Machine-learning estimates, not calculations

α-Al2O3, Zn–In defect pair (Zn_Al–In_Al) by ML-HSE06 → binding energy (positive if they attract) (In_Al(0) + Zn_Al(0) → In_Al–Zn_Al(0)) 0.1 eV
m-HfO2, Co–F defect pair (Co_i–F_O) by estimated HSE06 → binding energy (positive if they attract) (F_O(-1) + Co_i(-1) → F_O–Co_i(-2)) 0.86 eV
monoclinic ZrO2 in P21/c, In on Zr's site next to Mg on Zr's site by estimated HSE06 (remark: shallow levels aren't counted) → transition level above valence band (-1/-3) 1.73 eV
sphalerite-type CdTe, Na–Ge defect pair (Na_i–Ge_Cd) by surrogate HSE06 → binding energy (positive if they attract) (between neutral defects) 0.24 eV
α-quartz GeO2 in P3121, Ti on Ge's site next to interstitial Li by ML-HSE06 → binding energy (positive if they attract) (Ti_Ge(0) + Li_i(+1) → Ti_Ge–Li_i(+1)) 0.09 eV
c-BN, Na–C defect pair (Na_i–C_B) by estimated HSE06 → binding energy (positive if they attract) (between neutral defects) 2.77 eV
zinc-blende SiGe in F-43m, P on Ge's site next to interstitial Fe, an ordered alloy by ML-HSE06 (remark: shallow levels aren't counted) → transition level below conduction band (+1/0) 0 eV
hafnon (HfSiO4), vacancy–Mg defect pair (V_Hf–Mg_Hf) by surrogate HSE06 → binding energy (positive if they attract) (Mg_Hf(0) + v_Hf(+1) → Mg_Hf–v_Hf(+1)) 1.12 eV
wurtzite GaN in P63mc, Ag on Ga's site next to Ca on Ga's site by ML-predicted HSE06 → binding energy (positive if they attract) (Ag_Ga(-1) + Ca_Ga(-1) → Ag_Ga–Ca_Ga(-2)) -0.18 eV
rhombohedral LaAlO3 in R-3c, #167, Na–Na defect pair (Na_Al–Na_Al) by surrogate HSE06 → binding energy (positive if they attract) (Na_Al(-2) + Na_Al(-2) → Na_Al–Na_Al(-4)) -0.59 eV
quartz (SiO2) in P3_221, #154, C–Mg defect pair (C_i–Mg_Si) by surrogate HSE06 → binding energy (positive if they attract) (Mg_Si(-2) + C_i(-2) → Mg_Si–C_i(-4)) -2.1 eV
ZB InP, La–As defect pair (La_In–As_In) by ML-estimated HSE06 (remark: shallow levels aren't counted) → transition level below conduction band (+1/0) 0.52 eV